These calculated values have been blurred a little, so none is exact

- ZnTe (zinc telluride), interstitial N diffusion, neutral, unpaired electrons: 1: approximate DFT-HSE06 (remark: The search reached its limit of time before it had tried every likely hop, so a lower path is likelier than usual) energy barrier for three-dimensional migration 1.2 eV
- α-quartz silica (P3221, No. 154), interstitial S diffusion, -2 charge state: approximate DFT-HSE06 migration barrier along [0 0 1] 0.94 eV
- rock-salt tantalum carbide (Fm-3m, No. 225), interstitial O diffusion: approximate DFT-r2SCAN energy barrier for three-dimensional migration 1.12 eV
- bixbyite indium oxide (Ia-3, No. 206), interstitial Li diffusion, +1 charge state: approximate DFT-r2SCAN energy barrier for three-dimensional migration 0.92 eV
- tetragonal tin monoxide (P4/nmm, No. 129), diffusion of the N(O)-V(O) complex, +1 charge state: approximate DFT-r2SCAN migration barrier in the (0 0 1) plane 1.23 eV
- polar orthorhombic hafnium oxide (Pca21, No. 29), interstitial Ti diffusion, +4 charge state: approximate DFT-r2SCAN migration barrier along [0 0 1] 2.31 eV
- fluorite-type calcium fluoride (Fm-3m, No. 225), diffusion of the Mg(Ca)-V(Ca) complex, -2 charge state: approximate DFT-r2SCAN energy barrier for three-dimensional migration 1.68 eV
- zinc-blende ZnS (F-43m, No. 216), interstitial Na diffusion, +1 charge state: approximate DFT-r2SCAN energy barrier for three-dimensional migration 1.08 eV
- Cu2O (Pn-3m), Ag migration by the interstitial mechanism, cuprite, charge +1: approximate DFT-r2SCAN (remark: The lowest form's or the saddle's largest moves, in the smaller cell and then in HSE06, add up to over 0.8 Å, so HSE06's value is less sure) energy barrier for three-dimensional migration 0.11 eV
- Ga2O3 (C2/m), Br migration by the interstitial mechanism, β-phase, charge -1: approximate DFT-r2SCAN (remark: In r2SCAN a form with the displaced host atom further from the guest, or the host further rearranged, lies up to 0.2 eV below the lowest compact form) migration barrier along [0 1 0] 0.47 eV
- HfZrO4 (Pc), Cu migration by the interstitial mechanism, ordered ferroelectric, charge +2, unpaired electrons: 1: approximate DFT-r2SCAN migration barrier along [1 0 0] 1.73 eV
- ZnO (P63mc), Cu migration by the interstitial mechanism, wurtzite, charge +1: approximate DFT-r2SCAN migration barrier in the (0 0 1) plane 0.63 eV
- Ge (Fd-3m), N migration by the interstitial mechanism, diamond-cubic, charge -1: approximate DFT-r2SCAN (remark: At the lowest form or the saddle a carrier is only weakly bound, and spreads over much of the supercell) energy barrier for three-dimensional migration 1.2 eV
- rhombohedral lanthanum aluminate (R-3c, No. 167), interstitial Sn diffusion, neutral: approximate DFT-r2SCAN (remark: r2SCAN's barrier changed by -0.60 eV from the smaller supercell to the larger, so it may not be converged in the cell's size) energy barrier for three-dimensional migration 1.97 eV
- β-silicon nitride (P63/m, No. 176), interstitial Al diffusion, +1 charge state: approximate DFT-HSE06 migration barrier along [0 0 1] 0.71 eV
- corundum alumina (R-3c, No. 167), interstitial Ag diffusion, +2 charge state, unpaired electrons: 1: approximate DFT-HSE06 energy barrier for three-dimensional migration 2.04 eV
- Si (silicon), interstitial As diffusion, +1 charge state: approximate DFT-HSE06 (remark: In r2SCAN a form with the displaced host atom further from the guest, or the host further rearranged, lies up to 0.1 eV below the lowest compact form) energy barrier for three-dimensional migration 0.06 eV
- ordered zinc-blende In0.5Ga0.5As (P-4m2, No. 115), diffusion of the Te(As)-V(As) complex, +2 charge state: approximate DFT-HSE06 (remark: The guest and the vacancy have formal charges of one sign, so they may repel, and be kept together only by the definition; In r2SCAN, at the highest saddle, a mostly filled level lies 0.22 eV above the host's conduction edge, so with that method's gap the defect may not hold this charge there) migration barrier in the (0 0 1) plane 2.43 eV
- TiN (Fm-3m), O migration by the interstitial mechanism, rock-salt: approximate DFT-r2SCAN energy barrier for three-dimensional migration 1.12 eV
- 3C-silicon carbide (F-43m, No. 216), diffusion of the Se(Si)-V(Si) complex, +1 charge state, unpaired electrons: 1: approximate DFT-r2SCAN energy barrier for three-dimensional migration 6.18 eV
- BN (F-43m), Si migration by the interstitial mechanism, zinc-blende, charge +2: approximate DFT-HSE06 energy barrier for three-dimensional migration 4.49 eV
- ZnSe (zinc selenide), interstitial Ag diffusion, +1 charge state: approximate DFT-r2SCAN energy barrier for three-dimensional migration 0.55 eV
- rhombohedral lithium tantalate (R3c, No. 161), interstitial P diffusion, +5 charge state: approximate DFT-r2SCAN (remark: In r2SCAN a form with the displaced host atom further from the guest, or the host further rearranged, lies up to 1.1 eV below the lowest compact form; The lowest form's or the saddle's largest moves, in the smaller cell and then in HSE06, add up to over 0.8 Å, so HSE06's value is less sure) energy barrier for three-dimensional migration 2.48 eV
- ZrN (Fm-3m), S migration by the vacancy mechanism, rock-salt, on N's site, paired with a vacancy of N: approximate DFT-r2SCAN energy barrier for three-dimensional migration 3.83 eV
- tetragonal strontium titanate (I4/mcm, No. 140), interstitial Br diffusion, -1 charge state: approximate DFT-r2SCAN (remark: r2SCAN's barrier changed by +0.34 eV from the smaller supercell to the larger, so it may not be converged in the cell's size) energy barrier for three-dimensional migration 1.84 eV
- wurtzite beryllium oxide (P63mc, No. 186), diffusion of the In(Be)-V(Be) complex, -1 charge state: approximate DFT-r2SCAN migration barrier in the (0 0 1) plane 2.21 eV
- GaN (gallium nitride), diffusion of the As(N)-V(N) complex, +1 charge state: approximate DFT-r2SCAN energy barrier for three-dimensional migration 4.72 eV
- rhombohedral yttrium oxyfluoride (R-3m, No. 166), interstitial Mo diffusion, +2 charge state: approximate DFT-r2SCAN (remark: In r2SCAN the search met a form with two or more host atoms on other elements' sites, 3.9 eV under the path's top; The program warned of excitonic_instability at the lowest form or on the highest hop, so an electronic state may not be the lowest) migration barrier in the (0 0 1) plane 4.93 eV
- rutile tin dioxide (P42/mnm, No. 136), interstitial Cr diffusion, +3 charge state, unpaired electrons: 3: approximate DFT-r2SCAN (remark: By the program's test, r2SCAN's top is a crossing of two electronic states, and not a smooth saddle) migration barrier along [0 0 1] 1.8 eV
- bulk 2H-tungsten diselenide (P63/mmc, No. 194), interstitial Ar diffusion, neutral: approximate DFT-HSE06 (remark: r2SCAN's barrier changed by -0.32 eV from the smaller supercell to the larger, so it may not be converged in the cell's size) migration barrier in the (0 0 1) plane 1.54 eV
- GaAs (gallium arsenide), interstitial P diffusion, -1 charge state: approximate DFT-r2SCAN energy barrier for three-dimensional migration 1.28 eV
- bixbyite yttrium oxide (Ia-3, No. 206), interstitial Ar diffusion, neutral: approximate DFT-HSE06 energy barrier for three-dimensional migration 1.84 eV